Machine-learning estimates, not calculations

We ran ML-r2SCAN on diffusion of the $\mathrm{Pd_{Ge}}$-$\mathrm{v_{Ge}}$ complex in germanium (Ge) [Fd$\bar{3}$m, no. 227] (diamond-cubic, singly positive) and found that its migration barrier is 0.83 eV. When Co migration by the vacancy mechanism in SiC [F-43m] (3C, on C's site, paired with a vacancy of C, charge +3) is calculated with ML-r2SCAN, the migration barrier is 6.32 eV. We ran ML-predicted r2SCAN on diffusion of the $\mathrm{Be_{Zr}}$-$\mathrm{v_{Zr}}$ complex in zirconium oxide (ZrO$_{2}$) [P2$_{1}$/c, no. 14] (monoclinic, net charge -6) and found that its migration barrier is 2.06 eV. We ran estimated r2SCAN on diffusion of the $\mathrm{I_{O}}$-$\mathrm{v_{O}}$ complex in gallia (Ga$_{2}$O$_{3}$) [C2/m, no. 12] (β-phase, singly negative) and found that its migration barrier is 4.06 eV. We ran ML-predicted r2SCAN on interstitial antimony diffusion in magnesia (MgO) [Fm$\bar{3}$m, no. 225] (rock-salt, singly positive) and found that its migration barrier is 0.82 eV. When interstitial manganese diffusion in hafnium dioxide (HfO$_{2}$) [Pca2$_{1}$, no. 29] (polar orthorhombic, doubly positive) is calculated with ML-predicted HSE06, the migration barrier is 2.82 eV. We ran ML-r2SCAN on diffusion of the $\mathrm{W_{Zn}}$-$\mathrm{v_{Zn}}$ complex in zinc(II) selenide (ZnSe) [F$\bar{4}$3m, no. 216] (zinc-blende, doubly positive) and found that its migration barrier is 2.02 eV. When interstitial antimony diffusion in yttrium oxide fluoride (YOF) [R$\bar{3}$m, no. 166] (rhombohedral, singly negative) is calculated with estimated HSE06, the migration barrier is 1.18 eV. When diffusion of the $\mathrm{W_{Al}}$-$\mathrm{v_{Al}}$ complex in aluminium oxide (Al$_{2}$O$_{3}$) [C2/m, no. 12] (θ-phase, net charge 0) is calculated with ML-r2SCAN, the migration barrier is 3.04 eV. When interstitial carbon diffusion in disilicon dinitride oxide (Si$_{2}$N$_{2}$O) [Cmc2$_{1}$, no. 36] (orthorhombic, doubly negative) is calculated with ML-HSE06, the migration barrier is 2.14 eV. When interstitial phosphorus diffusion in gallium(III) antimonide (GaSb) [F$\bar{4}$3m, no. 216] (zinc-blende, net charge 0) is calculated with ML-r2SCAN, the migration barrier is 0.48 eV. When interstitial tellurium diffusion in zirconium orthosilicate (ZrSiO$_{4}$) [I4$_{1}$/amd, no. 141] (zircon-type, net charge 0) is calculated with ML-predicted r2SCAN, the migration barrier is 0.29 eV. We ran ML-predicted r2SCAN on interstitial iodine diffusion in lithium metatantalate (LiTaO$_{3}$) [R3c, no. 161] (rhombohedral, triply positive) and found that its migration barrier is 2.18 eV. When vacancy-mediated vanadium diffusion on the gold sublattice in gold (Au) [Fm$\bar{3}$m, no. 225] (fcc) is calculated with ML-r2SCAN, the migration barrier is 0.44 eV. We ran surrogate HSE06 on interstitial molybdenum diffusion in germanium oxide (GeO$_{2}$) [P3$_{1}$21, no. 152] (α-quartz, doubly positive) and found that its migration barrier is 0.99 eV. When interstitial gallium diffusion in indium(III) phosphide (InP) [F$\bar{4}$3m, no. 216] (zinc-blende, singly negative) is calculated with ML-predicted r2SCAN, the migration barrier is 0.98 eV. We ran ML-estimated r2SCAN on diffusion of the $\mathrm{Ga_{C}}$-$\mathrm{v_{C}}$ complex in carbon (C) [Fd$\bar{3}$m, no. 227] (diamond-cubic, net charge 0) and found that its migration barrier is 9.04 eV. We ran ML-predicted r2SCAN on interstitial cobalt diffusion in boron nitride (BN) [P6$_{3}$/mmc, no. 194] (hexagonal, singly positive) and found that its migration barrier is 0.18 eV. We ran ML-estimated r2SCAN on Be migration by the vacancy mechanism in BAs [F-43m] (zinc-blende, on B's site, paired with a vacancy of B, charge -2) and found that its migration barrier is 3.27 eV. When interstitial tin diffusion in indium sesquioxide (In$_{2}$O$_{3}$) [Ia$\bar{3}$, no. 206] (bixbyite, doubly positive) is calculated with ML-estimated HSE06, the migration barrier is 1.31 eV. We ran surrogate r2SCAN on interstitial hydrogen diffusion in lanthanum aluminum oxide (LaAlO$_{3}$) [R$\bar{3}$c, no. 167] (rhombohedral, singly positive) and found that its migration barrier is 0.49 eV. We ran surrogate r2SCAN on diffusion of the $\mathrm{Cr_{Cu}}$-$\mathrm{v_{Cu}}$ complex in copper (Cu) [Fm$\bar{3}$m, no. 225] (fcc) and found that its migration barrier is 0.79 eV. When diffusion of the $\mathrm{As_{O}}$-$\mathrm{v_{O}}$ complex in titania (TiO$_{2}$) [I4$_{1}$/amd, no. 141] (anatase, singly negative) is calculated with surrogate r2SCAN, the migration barrier is 2.84 eV. When Mo migration by the interstitial mechanism in BeO [P63mc] (wurtzite, charge 0) is calculated with estimated HSE06, the migration barrier is 1.94 eV.